# Output of a DFT surrogate for real and hypothetical materials (not first-principles results)

Calculations on Os2(C2O4)(HPO4)2·2H2O in P-1 (at 300 K) with ML-r2SCAN+U+rVV10 yield a monoisotopic lattice thermal conductivity of 3.5 W m⁻¹ K⁻¹.

With ML-r2SCAN, we obtain for Mo71Al20W9 glass (remark: a learned potential made the glass; the modulus is about 15% above a fully relaxed glass's) an elastic modulus of 177 GPa.

Calculations on BiMn2ScO6 in R3 (at 300 K) with ML-r2SCAN+U yield a monoisotopic lattice thermal conductivity of 3.8 W m⁻¹ K⁻¹.

With ML-r2SCAN with HSE06 band edges, we obtain for N on O's site in CaY2ZrO6 in R3 (remark: further charges may be stable) a (−/0) level relative to the valence band maximum of 2.33 eV.

Calculations on InRuF6 in C2/m with ML-vdW-DF3-opt2 yield an estimated energy gap of 0.51 eV.

With ML-HSE06 with spin–orbit coupling, we obtain for the In0.5Ga0.5As0.9375Sb0.0625/InP interface (substrate: InP(001)) (remark: this method failed a lab check) a VBM of In0.5Ga0.5As0.9375Sb0.0625 relative to InP of 0.53 eV.

With ML-r2SCAN, we obtain for 85Al2O3–15Li2O glass (mol%) (remark: a learned potential made the glass) a total dielectric constant (electronic + ionic) of 8.2.

With ML-r2SCAN, we obtain for Sc4NbV3Ir8Sb8 in P-4 an estimated energy gap of 0.60 eV.